Estimates, from a fitted model

For each compound: ML-estimated thermal conductivity [W/m·K]; ML-estimated θ_D [K]
Gd3AlO6 | 3.06 419
Ca₃Gd₂Mo₂IrO₁₂ | 1.98 397
Mg₂Sn₀.₅₄Si₀.₄₆ | 4.11 429
Nb₄NiP | 12.3 413
H₂SeNF₅ (P2₁) | 0.97 213
Cs₄Sn₀.₀₂Pb₀.₉₈Cl₆ | 0.308 123
Cr₁₂Nb₂N₇ | 10.3 604
Yb₁.₂₃Sc₀.₇₇Si₂O₇ | 4.31 541
SrFSnBiS3 (P4/nmm) | 0.75 222
Sc₀.₀₂Al₀.₉₈N (P6₃mc) | 54 937
EuF6GaNa | 2.10 328
CdSnSb2 | 3.41 197
BaSbCu₃ | 20.5 236
BeEr2O4 | 4.29 424
CsScS₂ | 1.78 288
SrMg(CO₃)₂ | 3.14 492